{"compound": "Cl in Al at 800 K", "method": "ML-r²SCAN", "free energy of segregation to grain boundaries [eV]": -1.39}
{"compound": "Y in Pt at 600 K", "method": "ML-r²SCAN", "free energy of segregation to grain boundaries [eV]": -0.72}
{"compound": "N impurity in Ir at T = 800 K", "method": "ML-r²SCAN", "free energy of segregation to grain boundaries [eV]": -1.11}
{"compound": "I impurity in W at T = 500 K", "method": "ML-r²SCAN", "free energy of segregation to grain boundaries [eV]": -2.38}